{"compound": "RbCd4As3", "space_group": "P4/mmm", "method": "ML-r²SCAN+rVV10", "remark": "without LO-TO splitting", "highest phonon wavenumber at q = 0 (without LO–TO splitting) [cm-1]": 188}
{"compound": "HfNb(AsO4)3", "space_group": "R3c", "method": "ML-r²SCAN", "remark": "without LO-TO splitting", "highest phonon wavenumber at q = 0 (without LO–TO splitting) [cm-1]": 1078}
{"compound": "LiCrSi2O6", "space_group": "Cm", "method": "ML-r²SCAN+U", "remark": "without LO-TO splitting", "highest phonon wavenumber at q = 0 (without LO–TO splitting) [cm-1]": 1101}
{"compound": "MnS", "space_group": "P63/mmc", "method": "ML-HSE", "remark": "without LO-TO splitting", "highest phonon wavenumber at q = 0 (without LO–TO splitting) [cm-1]": 297}
{"compound": "GeClF", "space_group": "Pna21", "method": "ML-r²SCAN", "remark": "without LO-TO splitting", "highest phonon wavenumber at q = 0 (without LO–TO splitting) [cm-1]": 453}
{"compound": "Bi6ZrO8(PO4)2", "space_group": "C2", "method": "ML-HSE", "remark": "without LO-TO splitting", "highest phonon wavenumber at q = 0 (without LO–TO splitting) [cm-1]": 1084}
{"compound": "KLi3PbO4", "space_group": "P-1", "method": "ML-r²SCANh", "remark": "without LO-TO splitting", "highest phonon wavenumber at q = 0 (without LO–TO splitting) [cm-1]": 652}
{"compound": "Hg3ZnAl4O10", "space_group": "Pca21", "method": "ML-r²SCAN", "remark": "without LO-TO splitting", "highest phonon wavenumber at q = 0 (without LO–TO splitting) [cm-1]": 872}
{"compound": "Pb2CaSi2O7", "space_group": "Fddd", "method": "ML-r²SCAN", "remark": "without LO-TO splitting", "highest phonon wavenumber at q = 0 (without LO–TO splitting) [cm-1]": 1009}
{"compound": "RbFeAs2O7", "space_group": "P21/c", "method": "ML-r²SCAN+U", "remark": "without LO-TO splitting", "highest phonon wavenumber at q = 0 (without LO–TO splitting) [cm-1]": 975}
{"compound": "Y2Mg2Be3Te8", "space_group": "P1", "method": "ML-r²SCAN+rVV10", "remark": "without LO-TO splitting", "highest phonon wavenumber at q = 0 (without LO–TO splitting) [cm-1]": 473}
{"compound": "GdSc15O24", "space_group": "R-3", "method": "ML-r²SCANh", "remark": "without LO-TO splitting", "highest phonon wavenumber at q = 0 (without LO–TO splitting) [cm-1]": 696}